Machine-learning estimates, not calculations

- tetragonal NbP(001) deposited on cubic Li<sub>2</sub>S(111): estimated r²SCAN+rVV10 (remark: this method failed a lab check: work of separation) interfacial work of separation 1.45 J/m²
- cubic YMg(100) deposited on cubic HoTl(110): estimated r²SCAN+rVV10 interfacial work of separation 2.09 J/m²
- orthorhombic ZrSi<sub>2</sub>(021) deposited on monoclinic TiO(20-1): estimated r²SCAN+rVV10 interfacial work of separation 2.09 J/m²
- P41212 Ti5Si4(101) on R-3c Ni3C(10-14): estimated r²SCAN+rVV10 interfacial work of separation 4.34 J/m²
- hexagonal V<sub>2</sub>AlC(0001) deposited on tetragonal Nb<sub>5</sub>Si<sub>3</sub>(101): estimated r²SCAN+rVV10 interfacial work of separation 4.94 J/m²
- cubic V<sub>3</sub>Sb(111) deposited on trigonal Sc<sub>2</sub>C(0001): estimated r²SCAN+rVV10 interfacial work of separation 2.71 J/m²
- cubic Pd(110) deposited on hexagonal ZrTe(11-20): estimated r²SCAN+rVV10 interfacial work of separation 3.43 J/m²
- tetragonal TaNi<sub>2</sub>(112) deposited on cubic Ag(111): estimated r²SCAN+rVV10 interfacial work of separation 2.61 J/m²
- zabuyelite-type Li<sub>2</sub>CO<sub>3</sub>(001) covered by Ce(111): estimated r²SCAN+rVV10 (remark: this method failed a lab check: a work of adhesion's change between two substrates) interfacial work of separation 0.54 J/m²
- orthorhombic SrNbO<sub>3</sub>(010) deposited on cubic NaBr(100): estimated r²SCAN+rVV10 (remark: this method failed a lab check: work of separation) interfacial work of separation 1.05 J/m²
- orthorhombic Ru<sub>5</sub>Si<sub>3</sub>(010) deposited on TiSi<sub>2</sub>(021) [Cmcm]: estimated r²SCAN+rVV10 interfacial work of separation 4.4 J/m²
- tetragonal Zr<sub>3</sub>Te(100) deposited on orthorhombic CrB(010): estimated r²SCAN+rVV10 interfacial work of separation 3.96 J/m²
- orthorhombic Ag<sub>3</sub>PS<sub>4</sub>(100) deposited on cubic AgI(100): estimated r²SCAN+rVV10 interfacial work of separation 0.88 J/m²
- hexagonal CrSi<sub>2</sub>(10-10) deposited on tetragonal NiF<sub>2</sub>(110): estimated r²SCAN+rVV10 interfacial work of separation 1.19 J/m²
- cubic HfB<sub>12</sub>(110) deposited on rhombohedral Ni<sub>3</sub>Se<sub>2</sub>(01-12): estimated r²SCAN+rVV10 interfacial work of separation 2.27 J/m²
- orthorhombic Ta<sub>5</sub>B<sub>6</sub>(010) deposited on rhombohedral RbLaSe<sub>2</sub>(10-14): estimated r²SCAN+rVV10 (remark: this method failed a lab check: work of separation) interfacial work of separation 1.13 J/m²
- cubic FeNi<sub>3</sub>(100) deposited on hexagonal Ho(10-10): estimated r²SCAN+rVV10 interfacial work of separation 3.84 J/m²
- tetragonal RuO<sub>2</sub>(100) deposited on cubic AgCl(110): estimated r²SCAN+rVV10 (remark: this method failed a lab check: work of separation) interfacial work of separation 1 J/m²
- monoclinic ScTaO<sub>4</sub>(110) deposited on rhombohedral LaAlO<sub>3</sub>(11-20): estimated r²SCAN+rVV10 interfacial work of separation 2.24 J/m²
- Pnma HfSi(001) on P-3m1 AgScSe2(10-10): estimated r²SCAN+rVV10 (remark: this method failed a lab check: work of separation) interfacial work of separation 1.54 J/m²
- P63/mmc Nb4AlC3(0001) on P42/mnm TaO2(110): estimated r²SCAN+rVV10 interfacial work of separation 2.88 J/m²
- trigonal AgScSe<sub>2</sub>(10-10) deposited on orthorhombic InS(010): estimated r²SCAN+rVV10 interfacial work of separation 1.05 J/m²
- P63/mmc Ru(10-10) on Pm-3m ScPd3(100): estimated r²SCAN+rVV10 interfacial work of separation 4.44 J/m²
- hexagonal Pd<sub>2</sub>Si(0001) deposited on trigonal SiTe<sub>2</sub>(0001): estimated r²SCAN+rVV10 interfacial work of separation 1.47 J/m²
- orthorhombic Ni<sub>3</sub>B(001) deposited on hexagonal PtSb(10-10): estimated r²SCAN+rVV10 interfacial work of separation 2.53 J/m²
- rhombohedral RbLaSe<sub>2</sub>(10-14) deposited on cubic ZnS(110): estimated r²SCAN+rVV10 interfacial work of separation 0.39 J/m²
- cubic KCl(100) deposited on tetragonal Sr<sub>3</sub>Ti<sub>2</sub>O<sub>7</sub>(001): estimated r²SCAN+rVV10 interfacial work of separation 0.36 J/m²
- orthorhombic PtO<sub>2</sub>(010) deposited on trigonal CaI<sub>2</sub>(0001): estimated r²SCAN+rVV10 interfacial work of separation 0.25 J/m²
- Pb(001) on MoSi2(101) (molybdenum disilicide structure): estimated r²SCAN+rVV10 (remark: this method has passed no lab check, and failed one on pairs that react) interfacial work of separation 1.43 J/m²
- Pnnm Zr2Se(100) on Ibam Ba2ZnSb2(011): estimated r²SCAN+rVV10 (remark: this method failed a lab check: work of separation) interfacial work of separation 1.15 J/m²
- Fddd TiSi2(001) on R-3c Al2O3(0001): estimated r²SCAN+rVV10 (remark: this method failed a lab check: work of separation) interfacial work of separation 1.46 J/m²
- tetragonal Mo<sub>3</sub>B<sub>2</sub>(201) deposited on tetragonal CrO<sub>2</sub>(110): estimated r²SCAN+rVV10 interfacial work of separation 2.66 J/m²